Surrogate-model predictions

{"compound": "P63/mmc MnAs(10-10) on P-6m2 TaN(10-11)", "method": "ML-r2SCAN+rVV10", "ideal work of separation (W_sep) [J/m2]": 2.5}
{"compound": "Ag2F(01-11) grown on ZnSe(110)", "method": "ML-r2SCAN+rVV10", "remark": "this method failed a lab check: work of separation", "ideal work of separation (W_sep) [J/m2]": 0.8}
{"compound": "ScB12(110) grown on CoSb3(110)", "method": "ML-r2SCAN+rVV10", "remark": "this method failed a lab check: work of separation", "ideal work of separation (W_sep) [J/m2]": 2.5}
{"compound": "P4/mmm CuAu(001) on P63mc CdS(10-10)", "method": "ML-r2SCAN+rVV10", "remark": "this method failed a lab check: work of separation", "ideal work of separation (W_sep) [J/m2]": 1.6}
{"compound": "Re(0001) grown on Ca4As2O(001)", "method": "ML-r2SCAN+rVV10", "remark": "this method failed a lab check: work of separation", "ideal work of separation (W_sep) [J/m2]": 1.5}
{"compound": "SrPd5(0001) grown on Fe4N(100)", "method": "ML-r2SCAN+rVV10", "ideal work of separation (W_sep) [J/m2]": 4.7}
{"compound": "Ta3Al2C(110) grown on Ga2AsP(112) [zincblende (110)]", "method": "ML-r2SCAN+rVV10", "remark": "this method failed a lab check: work of separation", "ideal work of separation (W_sep) [J/m2]": 2.3}
{"compound": "PrCd(111) grown on In6WO12(0001)", "method": "ML-r2SCAN+rVV10", "remark": "this method failed a lab check: work of separation", "ideal work of separation (W_sep) [J/m2]": 2.3}
{"compound": "Pbcm CaNb2O4(011) on Pmc21 ScAlN2(010) [wurtzite (10-10)]", "method": "ML-r2SCAN+rVV10", "ideal work of separation (W_sep) [J/m2]": 2.5}
{"compound": "Sb(0001) grown on ZrH2(101)", "method": "ML-r2SCAN+rVV10", "ideal work of separation (W_sep) [J/m2]": 0.8}
{"compound": "Sc(0001) bonded to LaGaO3(120)", "method": "ML-r2SCAN+rVV10", "remark": "this method failed a lab check: a work of adhesion's change between two substrates", "separation work [J/m2]": 3.1}
{"compound": "YB12(110) grown on Ir2Si(100)", "method": "ML-r2SCAN+rVV10", "ideal work of separation (W_sep) [J/m2]": 4.3}
{"compound": "TbMg(111) grown on ZnO(10-10)", "method": "ML-r2SCAN+rVV10", "remark": "this method failed a lab check: work of separation", "ideal work of separation (W_sep) [J/m2]": 2.7}
{"compound": "YI3(0001) grown on LiO(10-10)", "method": "ML-r2SCAN+rVV10", "ideal work of separation (W_sep) [J/m2]": 0.2}
{"compound": "Y3Ge5(001) grown on ZrRu(110)", "method": "ML-r2SCAN+rVV10", "ideal work of separation (W_sep) [J/m2]": 2.9}
{"compound": "IrO2(110) grown on KN3(001)", "method": "ML-r2SCAN+rVV10", "remark": "this method failed a lab check: work of separation", "ideal work of separation (W_sep) [J/m2]": 1.5}
{"compound": "Bi2Ir2O7(100) grown on CaZnF4(001)", "method": "ML-r2SCAN+rVV10", "remark": "this method failed a lab check: work of separation", "ideal work of separation (W_sep) [J/m2]": 0.6}
{"compound": "CrB(111) grown on Ti(0001)", "method": "ML-r2SCAN+rVV10", "ideal work of separation (W_sep) [J/m2]": 5.4}
{"compound": "Pnnm CuSe2(010) on P4/mbm V3B2(110)", "method": "ML-r2SCAN+rVV10", "ideal work of separation (W_sep) [J/m2]": 4.2}
{"compound": "Co(0001) bonded to TaN-terminated ε-TaN-structured TaN(0001)", "method": "ML-r2SCAN+rVV10", "remark": "this method has passed no lab check, and failed one on pairs that react", "separation work [J/m2]": 2.7}
{"compound": "W(110) bonded to V-terminated VB2(0001)", "method": "ML-r2SCAN+rVV10", "remark": "this method has passed no lab check, and failed one on pairs that react", "separation work [J/m2]": 6.4}
{"compound": "Mo5Si3(101) grown on PrHg(111)", "method": "ML-r2SCAN+rVV10", "ideal work of separation (W_sep) [J/m2]": 2.9}
{"compound": "Co2MnGa(110) grown on MnF2(110)", "method": "ML-r2SCAN+rVV10", "remark": "this method failed a lab check: work of separation", "ideal work of separation (W_sep) [J/m2]": 0.9}
{"compound": "Ir(111) bonded to Ta-terminated Ta2B(001)", "method": "ML-r2SCAN+rVV10", "remark": "this method has passed no lab check, and failed one on pairs that react", "separation work [J/m2]": 6.1}